LaPO4 in P21/c | ML-r2SCAN | electronic dielectric constant: 3.33
VNi₃ on an InGaP₂(110) substrate | ML-r2SCAN | interface energy per unit area: 0.52 J/m^2
triclinic Ti₃YCa₄Si₄O₁₉F in P1̄, #2 | ML-r2SCAN | electron band mass: 2.45 m0
cubic Pt₂La(210) slab in Fd3̄m, #227 | ML-r2SCAN | surface energy: 1.37 J/m^2
hexagonal TaS₂(112̄4) slab in P6₃/mmc, #194 | ML-RPBE | H adsorption energy (RPBE): -0.34 eV
Sr0.5Pb0.5Zr0.75Hf0.25O3/PbZrO3 on YInO3(001) | an ML model of a dielectric-dependent hybrid with spin–orbit coupling (remark: this method failed a lab check) | valence-band edge of Sr₀.₅Pb₀.₅Zr₀.₇₅Hf₀.₂₅O₃ above that of PbZrO₃: 0.01 eV
orthorhombic CdAg₂SiSe₂S₂ in Fmm2, #42 | ML-r2SCAN | effective mass of a hole (m*h): 0.85 m0
Li3Cr2(AsO4)3 in Ia-3d, (110) surface | an ML model of the study of adsorption in HSE06 (starting from r²SCAN's structures) | energy of fluorine adsorption with the Heyd–Scuseria–Ernzerhof (HSE06) functional: -0.13 eV
crystalline Ir on amorphous HfSiO4 | ML-r2SCAN (remark: a learned potential made the glass; this method failed a lab check) | effective metal work function: 5.41 eV
monolayer MoSi2N4 on Sn(100) | ML-r²SCAN+rVV10 | unrelaxed interfacial cleavage energy: 0.32 J/m^2
a-Ge₃₉Sb₂₀Se₃₁Te₁₀ | ML-r²SCAN+D3 (remark: a learned potential made the glass) | formation energy: -0.03 eV atom⁻¹
orthorhombic Zn₃AlThCa in Pmmm, #47 | ML-r2SCAN (remark: without LO-TO splitting) | highest-frequency Γ mode without LO–TO splitting: 268 cm-1
tetragonal InMn₂YCaBr₁₀ in P4/mmm, #123 | ML-r²SCAN+U+rVV10 | effective mass of a hole (m*h): 1.81 m0
a-SiO₂/a-HfO₂ (oxide layer: 75% Sc + 25% C) | ML-r2SCAN (remark: a learned potential made the glass; this method failed a lab check; the HfO2 is largely crystalline) | ΔVth: -0.178 V
orthorhombic Ga₄IrFeY₂ in Amm2, #38, single Ga ↔ Ir site swap, charge: 0 | ML-r2SCAN | formation energy of a pair of neighbouring anti-site defects: 0.77 eV
orthorhombic ZnZr₂MgSb₂As₂ in Pmn2₁, #31 | ML-r²SCAN+rVV10 | estimated bandgap: 0.00 eV